Q: What does ML-r²SCAN give for Cd2SeTe(110) with a chromium overlayer?
A: The interfacial energy is 1.69 J/m2.

Task: estimate the ML-r²SCAN result for gallium antimonide (001) with an AgZn overlayer.
Answer: interfacial energy 0.64 J/m2

Task: estimate the ML-r²SCAN result for c-BN(001) with a zirconium monoarsenide overlayer.
Answer: interfacial energy 3.48 J/m2

Task: estimate the ML-r²SCAN result for ZrGe on ZnO(10-10).
Answer: interfacial energy -1.47 J/m2

Task: estimate the ML-r²SCAN result for diamond(111) with a Zr2Ni overlayer.
Answer: interfacial energy 2.38 J/m2

Task: estimate the ML-r²SCAN result for silicon(111) with a copper dialuminide overlayer, with La segregated at the interface.
Answer: interfacial energy 0.48 J/m2

Task: estimate the ML-r²SCAN result for InGaAs2(110) with a lutetium overlayer.
Answer: interfacial energy -3.27 J/m2

Q: What does ML-r²SCAN give for c-BN(110) with a CaAg overlayer?
A: The interfacial energy is 2.90 J/m2.